Fe3Ga on Si(110)
functional: ML-r2SCAN with HSE06 band edges
remark: this method failed a lab check
electron barrier: 0.44 eV

MgMoO4 (space group P2/c), (010) surface
functional: ML-r2SCAN meta-GGA
surface energy: 0.57 J/m²

triclinic Bi2CaRaP2Cl4O8 (space group P-1)
functional: ML-r2SCAN+rVV10
hole mass: 4.6 m_e

hexagonal ZrRb2Ge3O9 (space group P63/m), temperature: 300
functional: ML-r2SCAN meta-GGA
mean lattice thermal conductivity with one isotope of each element at 300 K by the Boltzmann equation in r2SCAN: 1.39 W/(m K)

monoclinic PdMgSm2O6 (space group P21/c)
functional: ML-r2SCAN meta-GGA
shear modulus: 81 GPa

triclinic Ce2Rb2Cs2Br9Cl3 (space group P1)
functional: ML-r2SCAN+rVV10
formation energy: -2.04 eV per atom

orthorhombic CdFe3Ge9Ru6Au (space group Pnnm), (110) facet
functional: ML-r2SCAN meta-GGA
work function: 4.59 eV

La3TaO7 (100)/SnO (001)
functional: ML-r2SCAN+rVV10
remark: this method failed a lab check
work of separation: 0.28 J/m²

triclinic Mo2CuLi4I3Br12 (space group P1)
functional: ML-r2SCAN+rVV10
shear modulus: 6.5 GPa

a-Si–Y–O (29.9 at.% Si, 4.1 at.% Y and 66 at.% O)
functional: ML-r2SCAN meta-GGA
remark: a learned potential made the glass
formation energy: -3.01 eV/atom

Hf2Si/InGaP2 (001) stack
functional: ML-r2SCAN with HSE06 band edges
remark: this method failed a lab check
electron barrier: 0.75 eV

hexagonal RhRu3 (space group P63/mmc), (0001) facet
functional: ML-RPBE
adsorption energy of CO by RPBE: -1.72 eV

monoclinic Si17H12ClNO2 (space group Cm)
functional: ML-r2SCAN+rVV10
estimated band gap: 1.81 eV

monoclinic CdMg5O6 (space group C2/m), substitutional Al on the Mg site (AlMg)
functional: ML-r2SCAN with HSE06 band edges
remark: further charges may be stable
transition level above valence band (+1/0): 4.57 eV

amorphous As68La32 oxide
functional: ML-HSE06 hybrid DFT
remark: a learned potential made the glass
estimated gap with tail states: 4.80 eV

SnS2 monolayer/Cu (111) interface
functional: ML-r2SCAN+rVV10 with HSE06 band edges
remark: this method failed a lab check
electron barrier: 0.25 eV